Surrogate-model predictions

| crystal | theory | remark | W_sep [J/m2] |
|---|---|---|---|
| Fd-3m ZrW2(100) on Fm-3m NdS(100) | surrogate r²SCAN+rVV10 | - | 2.18 |
| Im-3m Na(110) on P213 CoSi(100) | surrogate r²SCAN+rVV10 | - | 1.43 |
| TiN(100) on MgAl₂C₂(101̄1) | surrogate r²SCAN+rVV10 | this method failed a lab check: work of separation | 1.02 |
| BaGeF₆(101̄0) on LuNbO₄(010) | surrogate r²SCAN+rVV10 | - | 0.57 |
| MoN(112̄0) on ThRh₃(111) | surrogate r²SCAN+rVV10 | - | 4.06 |
| Pd₄Se(001) on Ba₂ZnN₂(001) | surrogate r²SCAN+rVV10 | this method failed a lab check: work of separation | 1.79 |
| ZnSnP₂(110) on SrCN₂(112̄0) | surrogate r²SCAN+rVV10 | - | 0.81 |
| P63/mmc BaNiO3(11-20) on I-42m Ag2BaGeS4(001) | surrogate r²SCAN+rVV10 | - | 0.65 |